Surrogate-model predictions

| formula | space group | case | method | migration barrier [eV] |
|---|---|---|---|---|
| zinc blende ZnSe | - | diffusion of the Sc<sub>Zn</sub>-V<sub>Zn</sub> complex, -1 charge state | surrogate r2SCAN | 1.5 |
| tetragonal zirconium(IV) oxide | - | Sn interstitial migration, +4 charge state | estimated r2SCAN | 2.63 |
| zinc blende cadmium(II) telluride | - | diffusion of the Zr<sub>Cd</sub>-V<sub>Cd</sub> complex, neutral | surrogate r2SCAN | 1.33 |
| Al2O3 | C2/m | I migration by the interstitial mechanism, θ-phase, charge -1 | estimated r2SCAN | 1 |
| rock salt titanium(IV) carbide | - | diffusion of the Pt<sub>Ti</sub>-V<sub>Ti</sub> complex | ML-estimated r2SCAN | 5.1 |
| β-trisilicon tetranitride | - | Ti interstitial migration, neutral | surrogate r2SCAN | 0.5 |
| YOF | R-3m | Sn migration by the interstitial mechanism, rhombohedral, charge 0 | ML-estimated HSE06 | 1.61 |
| rock salt magnesium monoxide | - | Cl interstitial migration, -1 charge state | ML-predicted HSE06 | 1.39 |
| 4H-carborundum | - | Zr interstitial migration, +2 charge state | ML-estimated HSE06 | 2.37 |
| fcc gold | - | diffusion of the Mo<sub>Au</sub>-V<sub>Au</sub> complex | ML-estimated r2SCAN | 1.09 |
| zinc blende ZnS | - | Ge interstitial migration, +1 charge state | ML-estimated r2SCAN | 0.68 |
| rutile titanium(IV) oxide | - | Fe interstitial migration, +4 charge state | ML-estimated r2SCAN | 1.48 |
| polar orthorhombic hafnium(IV) oxide | - | N interstitial migration, +3 charge state | ML-HSE06 | 0.96 |
| rhombohedral lanthanum aluminium oxide | - | Cl interstitial migration, +3 charge state | ML-HSE06 | 1.84 |
| wurtzite beryllium monoxide | - | diffusion of the Ga<sub>Be</sub>-V<sub>Be</sub> complex, -1 charge state | surrogate r2SCAN | 2.03 |
| CaF2 | Fm-3m | La migration by the interstitial mechanism, fluorite-type, charge +3 | ML-HSE06 | 2.98 |
| Si | Fd-3m | B migration by the vacancy mechanism, diamond-cubic, on Si's site, paired with a vacancy of Si, charge -2 | ML-r2SCAN | 2.12 |
| wurtzite zinc monoxide | - | diffusion of the C<sub>Zn</sub>-V<sub>Zn</sub> complex, neutral | surrogate r2SCAN | 2.75 |
| zircon-type hafnium(IV) silicate | - | W interstitial migration, +1 charge state | estimated r2SCAN | 1.07 |
| InGaAs2 | P-4m2 | Mo migration by the interstitial mechanism, ordered zinc-blende, charge +1 | estimated HSE06 | 0.74 |